{"formula": "YAuAl", "sg": "Pnma", "xc": "ML-r²SCAN", "electron-phonon resistivity at 300 K [μΩ-cm]": 39}
{"formula": "Mg₄ZnNiN₂", "sg": "P6₃/mmc, No. 194", "xc": "ML-PBEsol", "electron-phonon resistivity at 300 K [μΩ-cm]": 21}
{"formula": "Sr₃Fe₄Cu₄", "sg": "I4̄3m, No. 217", "xc": "ML-r²SCAN", "electron-phonon resistivity at 300 K [μΩ-cm]": 66}
{"formula": "KNb₅Te₄Se₄", "sg": "C2/m, No. 12", "xc": "ML-r²SCAN", "electron-phonon resistivity at 300 K [μΩ-cm]": 302}
{"formula": "Th₅O", "sg": "R3̄m, No. 166", "xc": "ML-r²SCAN", "electron-phonon resistivity at 300 K [μΩ-cm]": 36}
{"formula": "InMo₃N₅", "sg": "P6₃/mmc, No. 194", "xc": "ML-r²SCAN", "electron-phonon resistivity at 300 K [μΩ-cm]": 54}
{"formula": "C₂Al₉", "sg": "P2₁/c, No. 14", "xc": "ML-r²SCAN", "electron-phonon resistivity at 300 K [μΩ-cm]": 23}
{"formula": "Ba₂PdGa₅", "sg": "Cmcm, No. 63", "xc": "ML-r²SCAN", "electron-phonon resistivity at 300 K [μΩ-cm]": 81}
{"formula": "ScTi₂CoB₈", "sg": "Fmmm, No. 69", "xc": "ML-r²SCAN", "electron-phonon resistivity at 300 K [μΩ-cm]": 20}
{"formula": "SrMg8Sc3Ga16", "sg": "R-3", "xc": "ML-r²SCAN", "electron-phonon resistivity at 300 K [μΩ-cm]": 32}
{"formula": "HfNiIrGa", "sg": "F4̄3m, No. 216", "xc": "ML-PBEsol", "electron-phonon resistivity at 300 K [μΩ-cm]": 58}
{"formula": "ordered Hf₀.₂Ti₀.₈C", "sg": "I4/mmm, No. 139", "xc": "ML-r²SCAN", "electron-phonon resistivity at 300 K [μΩ-cm]": 14}
{"formula": "Ti₉Zn₆Ga₂₀W₅", "sg": "Cmmm, No. 65", "xc": "ML-r²SCAN", "electron-phonon resistivity at 300 K [μΩ-cm]": 48}
{"formula": "YScMg₁₄", "sg": "P4/mmm, No. 123", "xc": "ML-PBEsol + SOC", "electron-phonon resistivity at 300 K [μΩ-cm]": 19}
{"formula": "Sc4SeS3", "sg": "Cmmm", "xc": "ML-r²SCAN", "electron-phonon resistivity at 300 K [μΩ-cm]": 45}
{"formula": "Sr2Cd4H3C36F3", "sg": "Pm", "xc": "ML-PBEsol", "electron-phonon resistivity at 300 K [μΩ-cm]": 9}
{"formula": "ScMgCu4", "sg": "F-43m", "xc": "ML-r²SCAN", "electron-phonon resistivity at 300 K [μΩ-cm]": 12}
{"formula": "PtIr4Sn", "sg": "F-43m", "xc": "ML-PBEsol + SOC", "electron-phonon resistivity at 300 K [μΩ-cm]": 68}
{"formula": "CaScPd₂Ga₂", "sg": "P3̄m1, No. 164", "xc": "ML-r²SCAN", "electron-phonon resistivity at 300 K [μΩ-cm]": 25}
{"formula": "Al₂In₅Pt₅O₈", "sg": "P3̄m1, No. 164", "xc": "ML-r²SCAN", "electron-phonon resistivity at 300 K [μΩ-cm]": 15}
{"formula": "HgIn3", "sg": "P63/mmc", "xc": "ML-PBEsol", "electron-phonon resistivity at 300 K [μΩ-cm]": 15}
{"formula": "Li₄CoAs₂Pd", "sg": "P2/m, No. 10", "xc": "ML-r²SCAN", "electron-phonon resistivity at 300 K [μΩ-cm]": 37}
{"formula": "Ru₈Rh", "sg": "I4/mmm, No. 139", "xc": "ML-r²SCAN", "electron-phonon resistivity at 300 K [μΩ-cm]": 11}
{"formula": "ordered Hf₀.₇₅Zr₀.₂₅C", "sg": "Fm3̄m, No. 225", "xc": "ML-PBEsol", "electron-phonon resistivity at 300 K [μΩ-cm]": 14}